Machine-learning estimates, not calculations

When phosphorus at a substitutional site paired with a cobalt interstitial (P_C–Co_i) in cubic diamond (C) is calculated with ML-hybrid DFT (HSE06), the binding energy for (P_C–Co_i)²⁺ formed from P_C⁺ + Co_i⁺ (isolated defects minus complex) is -1.5 eV.